A fitted model's guesses for real and hypothetical materials (not calculations)

junction between KTa0.25Nb0.75O3 and KTa0.75Nb0.25O3 on a (001) CaTiO3 substrate by an ML model of a dielectric-dependent hybrid + spin-orbit coupling (remark: this method failed a lab check) => electron barrier from the first layer into the second 0.35 eV